ZnO/Ga0.75In0.25N heterostructure, coherently strained to (0001)-oriented ZnO; ML-HSE06+SOC (remark: this method failed a lab check); barrier height for holes going from ZnO to In0.25Ga0.75N: -0.17 eV
Zn0.875Mg0.125O/Ga0.5Al0.5N heterostructure, coherently strained to (10−10)-oriented Mg0.125Zn0.875O; ML-HSE06+SOC (remark: this method failed a lab check); barrier height for holes going from Mg0.125Zn0.875O to Al0.5Ga0.5N: 0.19 eV